gallium arsenide/GaP0.25As0.75 interface, strained to GaAs0.0625Sb0.9375 (001) by ML-HSE06 with spin–orbit coupling (remark: this method failed a lab check) -> hole barrier from the first layer into the second 0.0 eV
K in the Mo matrix (T = 500 K) by ML-r²SCAN -> free energy of segregation to grain boundaries -2.3 eV
KAg2SbS3 (space group P-1), (10-1) surface by ML-r2SCAN+rVV10 -> ionization potential 4.7 eV
LaSeBr (space group Pnnm) by ML-r2SCAN+rVV10 -> mean electron mass 1.1 electron masses
CrPd4 (space group I4/m) by ML-r²SCAN (remark: without LO-TO splitting) -> top optical phonon 211 cm⁻¹
CaSnB2S6 (space group R-3) by ML-r2SCAN+rVV10 (remark: without LO-TO splitting) -> top optical phonon 836 cm⁻¹
Cs9Tb2TmF18 (space group Fdd2) by ML-HSE (remark: 4f levels left out) -> predicted band gap 7.2 eV
Pb0.5Sr0.5TiO3/strontium titanate interface, strained to AgNbO3 (001) by an ML model of a dielectric-dependent hybrid with spin–orbit coupling (remark: this method failed a lab check) -> hole barrier from the first layer into the second 0.8 eV
InTaO3 (space group C2/m) by ML-HSE -> electronic permittivity 5.1
Ta5Ge (space group I-4) by ML-r²SCAN -> plasma frequency 1.9 eV
2L-VAgP2Se6 by ML-r2SCAN+rVV10 (remark: this method failed a lab check) -> work of separation 0.26 J/m²
Ag2CoF6 (space group P4_2/mnm) by ML-r²SCAN -> predicted band gap 0.0 eV
Im-3m W(110) on R-3m CdCl2(0001) by ML-r2SCAN+rVV10 with HSE06 band edges (remark: this method failed a lab check) -> electron barrier 0.6 eV
Ba16Hf7SnO32 (space group P4/mmm) by ML-PBE0 -> predicted band gap 5.5 eV
YPd2Ag (space group P4/mmm) by ML-r²SCAN -> shear modulus 47 GPa
GaSb0.375As0.625/Al0.25In0.75As interface, strained to GaAs0.5P0.5 (001) by ML-HSE06 with spin–orbit coupling (remark: this method failed a lab check) -> hole barrier from the first layer into the second 0.4 eV
Zn2SiF8 (space group C2/m) by ML-r²SCAN -> hole mass 4 m_e
2L-ThTiS4 by ML-r2SCAN+rVV10 (remark: this method failed a lab check) -> work of separation 0.31 J/m²
C2H5NaO6As2Ca (space group P2_1/c) by ML-r2SCAN+rVV10 -> energy of formation -1.3 eV per atom
InP4N7 (space group Pmn2_1) by ML-r²SCAN -> static permittivity 16
Th2Ge2Sn(112) surface (space group Immm) by ML-RPBE -> adsorption energy of N by RPBE -1.2 eV
CrSn12As6(10-11) surface (space group R-3) by ML-r²SCAN -> work function 4.4 eV
tantalum diselenide–1L arsenene interface by ML-r2SCAN+rVV10 with HSE06 band edges (remark: this method failed a lab check) -> electron barrier 1.7 eV
amorphous La67S33 oxide by ML-r2SCAN with HSE06's shift (remark: a learned potential made the glass; this method failed a lab check) -> predicted Tauc gap 5.7 eV